Predictions of a model fitted to DFT for real and hypothetical materials

| formula | functional | remark | formation energy E_f [eV atom⁻¹] |
|---|---|---|---|
| amorphous Al0.54Zn0.3Ge0.11In0.05O1.41 | ML-r²SCAN+rVV10 | a learned potential made the glass | -2.5 |
| amorphous Al0.44Hf0.36Ti0.2O1.78 | ML-r²SCAN+rVV10 | a learned potential made the glass | -3.4 |